# Machine-learning estimates

When monoclinic Ac₄Y₃ErFe₈Te₃₂ in C2/c is calculated with ML-hybrid DFT (HSE06) (remark: 4f levels left out), the estimated band gap is 0.69 eV.
When trigonal NaBaAsS₃ in P-3 is calculated with ML-hybrid DFT (HSE06), the estimated band gap is 3.07 eV.
When MgSeO4 in Cmcm is calculated with ML-GW (G0W0 from r2SCAN), the estimated band gap is 6.90 eV.
We ran ML-GW (G0W0 from r2SCAN) on tetragonal BaSr₃Ti₄O₁₂ in I4mm and found that its estimated band gap is 3.64 eV.
We ran ML-G0W0 with spin-orbit coupling on trigonal RaZn₃Se₄ in P3₁21 and found that its estimated band gap is 2.60 eV.
We ran ML-hybrid DFT (HSE06) on tetragonal Li₂Tl₂MnSe₄ in I-42m and found that its estimated band gap is 1.13 eV.
We ran ML-hybrid DFT (HSE06) on rhombohedral Y₃MgSc₃S₈ in R-3m and found that its estimated band gap is 0.00 eV.
When orthorhombic CdEr₂Mo₄O₁₆ in P2₁2₁2 is calculated with ML-hybrid DFT (HSE06) (remark: 4f levels left out), the estimated band gap is 4.68 eV.
When orthorhombic Na₃BiSe₃ in Pnma is calculated with ML-DD-r2SCANH with spin-orbit coupling, the estimated band gap is 2.74 eV.
When tetragonal Ta₂CoNi in I4/mmm is calculated with ML-hybrid DFT (HSE06), the estimated band gap is 0.00 eV.
When BaCaH4 in Pnma is calculated with ML-hybrid DFT (HSE06), the estimated band gap is 3.47 eV.
We ran ML-hybrid DFT (HSE06) on triclinic Ba₄Sr₈Br₅F₁₉ in P1 and found that its estimated band gap is 6.52 eV.
We ran ML-hybrid DFT (HSE06) on Lu4In2O9 in P-3c1 and found that its estimated band gap is 4.68 eV.
We ran ML-hybrid DFT (HSE06) on trigonal Y₁₀SbTe₄Se₅ in P31c and found that its estimated band gap is 0.00 eV.
We ran ML-hybrid DFT (HSE06) on monoclinic Cs₁₂Eu₈Mg₄B₁₂Te₃₇ in C2 and found that its estimated band gap is 1.71 eV.
When Cs2Ba2(CO3)3 in I213 is calculated with ML-hybrid DFT (HSE06), the estimated band gap is 6.25 eV.